Predictions of a model fitted to DFT for materials that may not exist (not first-principles results).

- BeSiAs2 (No. 122), Si-site Al (Al_Si), at the chemical potential limit most favorable to the defect: ML-r2SCAN with HSE06 band edges (remark: further charges may be stable) energy of defect formation with the Fermi level at the gap centre -0.10 eV